We used a machine-learned model to estimate what the named method would give for every value below; these are not calculations or measurements. Some random noise has been added.

Q: What is the ML-predicted HSE06 binding energy (energy released when two neutral defects form a neutral pair) for the nearest-neighbour pair of Au on the Cu sublattice and one Co atom in an interstitial position in Cu2O (Pn-3m)? A: about 0.64 eV.
The ML-predicted HSE06 prediction for the overall cluster binding energy (all species neutral, positive when more stable than the fully separated parts) of a dopant-vacancy complex of composition MgB3V in germanium is 1.00 eV.
What does ML-predicted HSE06 give for the pair binding strength (energy by which the neutral pair lies below its separate neutral constituents) of one Cr atom in place of a host Si atom and a single Mn atom replacing Si side by side in SiGe, ordered as zinc blende (the real alloy is random)? about 0.6 eV.
ML-predicted HSE06 predicts the pair binding strength (energy by which the neutral pair lies below its separate neutral constituents) for a complex of N at an interstitial site and a single Ni interstitial at nearest-neighbour separation in CeO2 (Fm-3m) to be 2.8 eV.
ML-predicted HSE06 | an extra Cu atom between lattice sites and a single Au interstitial side by side in Si (Fd-3m) | association energy (energy released on pairing, with all species neutral) | 0.9 eV
